# Machine-learning estimates (not simulated directly)

Calculations on a neutral Se vacancy in AsAlSe3 [Ama2] (Se-rich) with ML-HSE06+D3 yield an E<sub>form</sub> of 1.76 eV.

With ML-r²SCAN, we obtain for the neutral Ir vacancy in intermetallic TaIr<sub>5</sub>Al [P-3m1] (at the Ir-rich extreme) an E<sub>form</sub> of 2.10 eV.